# Estimates from a network trained on simulations for real and hypothetical materials

With ML-r²SCAN with HSE06 band edges, we obtain for a Ca2In contact on ZnO (000-1) (remark: this method failed a lab check) an n-SBH of -0.01 eV.
With ML-r²SCAN with HSE06 band edges, we obtain for ScAl3 on Cd2SeTe(001) (remark: this method failed a lab check) an n-SBH of -0.16 eV.
With ML-r²SCAN with HSE06 band edges, we obtain for a TiOs contact on Ge (001) (remark: this method failed a lab check) an n-SBH of 0.45 eV.
With ML-r²SCAN with HSE06 band edges, we obtain for a PdPb2 contact on InGaP2 (001) (remark: this method failed a lab check) an n-SBH of 1.02 eV.
With ML-r²SCAN with HSE06 band edges, we obtain for a Ta2Co contact on ZnO (0001) (remark: this method failed a lab check) an n-SBH of -0.77 eV.
With ML-r²SCAN with HSE06 band edges, we obtain for an Au2Ga contact on diamond (001) (remark: this method failed a lab check) an n-SBH of 4.59 eV.
With ML-r²SCAN with HSE06 band edges, we obtain for a LaCu2 contact on 3C-SiC (110) (remark: this method failed a lab check) an n-SBH of 0.69 eV.
Calculations on NiGa on c-BN(110) with ML-r²SCAN with HSE06 band edges (remark: this method failed a lab check) yield an n-SBH of 2.71 eV.
Calculations on a Ta2Co contact on 6H-SiC (0001) with ML-r²SCAN with HSE06 band edges (remark: this method failed a lab check) yield an n-SBH of 0.93 eV.
With ML-r²SCAN with HSE06 band edges, we obtain for an YSn3 contact on InGaP2 (001) (remark: this method failed a lab check) an n-SBH of 0.58 eV.
With ML-r²SCAN with HSE06 band edges, we obtain for a Zr2Ni contact on In2AsP (001) (remark: this method failed a lab check) an n-SBH of -0.09 eV.
Calculations on a TiRu contact on GaN (10-10) with ML-r²SCAN with HSE06 band edges (remark: this method failed a lab check) yield an n-SBH of 0.64 eV.
With ML-r²SCAN with HSE06 band edges, we obtain for a Fe2B contact on 6H-SiC (0001) (remark: this method failed a lab check) an n-SBH of 0.89 eV.
Calculations on W on diamond(111) with ML-r²SCAN with HSE06 band edges (remark: this method failed a lab check) yield an n-SBH of 4.34 eV.
With ML-r²SCAN with HSE06 band edges, we obtain for a RhTe contact on AlN (000-1) (remark: this method failed a lab check) an n-SBH of 3.54 eV.
Calculations on LaPb3 on InAlAs2(001) with ML-r²SCAN with HSE06 band edges (remark: this method failed a lab check) yield an n-SBH of 0.26 eV.